These calculated values have been blurred a little, so none is exact.

The approximate r²SCAN prediction for the ε(+1/0) − E_v of Al(C)-Sn(C) in diamond (C) is 2.69 eV.
Note that the approximate r²SCAN+rVV10 with HSE06 band edges conduction band step from InAs to ScAlO₃ for Pnma ScAlO3(001) on F-43m InAs(110) is 3.38 eV.
According to approximate HSE, the E_mig within the (0 0 1) plane for Fe migration by the interstitial mechanism in SiC (P63mc, 4H, charge +2) (remark: At the highest saddle the closed shell isn't the lowest electronic state; If the spin changes on the way, to 4 unpaired electrons, the barrier in r2SCAN could be as low as 2.48 eV; If the spin changes on the way, to 4 unpaired electrons, the barrier in HSE06 could be as low as 2.27 eV; If the spin changes on the way, to 2 unpaired electrons, the barrier in r2SCAN in the smaller cell could be as low as 2.63 eV) equals 3.38 eV.
The interface separation energy for I41md NbAs(103) on Pnnm Zr2Se(100), according to approximate r²SCAN+rVV10, is about 1.90 J/m^2.
According to approximate HSE, the E_c − ε(0/−1) for V(O)-V(O) in hexagonal GeO₂ equals about 0.18 eV.
Turning to Sb replacing As or P at the interface of In₀.₅Ga₀.₅P grown on GaAs(001) (incorporated dose: 1.56x10^14 at/cm2), the approximate r²SCAN segregation energy from bulk GaAs amounts to 0.02 eV.
For the change in electron Schottky barrier height for As for Si in the film (site 3, with 7 Ti and 1 Si as neighbours) at a contact of amorphous Ti0.50Si0.50 on Si, sample 7, the approximate HSE06 with spin–orbit coupling value is 0.1 eV.
We consider Sc(Ga)-Sn(Ga) in GaN, for which the approximate r²SCAN lowest energy found relative to the nearest-neighbour configuration for defects 4.5 Å apart in charge state +1 is about -0.21 eV.
